Approximate values from a learned model for known or invented materials.

According to ML-r²SCAN with HSE06 band edges, a potassium interstitial (Kᵢ) in Cd₂YAsSe₂ (space group P-3m1, No. 164) (in the growth environment that most promotes this defect) (remark: further charges may be stable) has a formation energy with Fermi level in mid gap of 1.69 eV.
At the ML-r²SCAN with HSE06 band edges level, a substitutional fluorine impurity at the oxygen site (FO) in AlInZnO₄ (space group Cmcm, No. 63) (in the growth environment that most promotes this defect) (remark: further charges may be stable) shows a formation energy with Fermi level in mid gap of -0.63 eV.
At the ML-r²SCAN+rVV10 with HSE06 band edges level, a silver interstitial (Agᵢ) in AgKTe (space group Pnma, No. 62) (in the growth environment that most promotes this defect) (remark: further charges may be stable) shows a formation energy with Fermi level in mid gap of 1.18 eV.
At the ML-r²SCAN+rVV10 with HSE06 band edges level, a hydrogen interstitial (Hᵢ) in ordered Mg₀.₂₅Hg₀.₅Cd₀.₂₅Te (space group I-42m, No. 121) (in the growth environment that most promotes this defect) (remark: further charges may be stable) shows a formation energy with Fermi level in mid gap of 1.47 eV.
At the ML-r²SCAN+rVV10 with HSE06 band edges level, a tellurium interstitial (Teᵢ) in As₂Te₂Se (space group P2₁/c, No. 14) (in the growth environment that most promotes this defect) (remark: further charges may be stable) shows a formation energy with Fermi level in mid gap of 1.47 eV.
According to ML-r²SCAN+rVV10 with HSE06 band edges, a substitutional gallium impurity at the tin site (GaSn) in stannic selenide (space group Fdd2, No. 43) (in the growth environment that most promotes this defect) (remark: further charges may be stable) has a formation energy with Fermi level in mid gap of 0.40 eV.
At the ML-r²SCAN with HSE06 band edges level, a substitutional silicon impurity at the gadolinium site (SiGd) in Gd₂Te₂Se (space group R-3m, No. 166) (in the growth environment that most promotes this defect) (remark: further charges may be stable) shows a formation energy with Fermi level in mid gap of 1.39 eV.
According to ML-r²SCAN+rVV10 with HSE06 band edges, a substitutional bromine impurity at the sulfur site (BrS) in ZnCd₂Se₂S (space group Cmc2₁, No. 36) (in the growth environment that most promotes this defect) (remark: further charges may be stable) has a formation energy with Fermi level in mid gap of -0.17 eV.
According to an ML model of the study of a defect (r²SCAN, against HSE06's band edges, with one trapped carrier's self-interaction removed), a substitutional palladium impurity at the zinc site (PdZn) in ordered Mg₀.₂₅Zn₀.₇₅Te (space group I-42m, No. 121) (remark: further charges may be stable) has a defect's formation energy in mid-gap, under the growth that favours it of 1.08 eV.
At the ML-r²SCAN+rVV10 with HSE06 band edges level, the zirconium vacancy (VZr) in ZrLi₂Te₃ (space group C2/m, No. 12) (in the growth environment that most promotes this defect) (remark: further charges may be stable) shows a formation energy with Fermi level in mid gap of 1.46 eV.
At the ML-r²SCAN with HSE06 band edges level, a silicon interstitial (Siᵢ) in CdSi₂₀As₂ (space group P-3m1, No. 164) (in the growth environment that most promotes this defect) (remark: further charges may be stable) shows a formation energy with Fermi level in mid gap of 2.55 eV.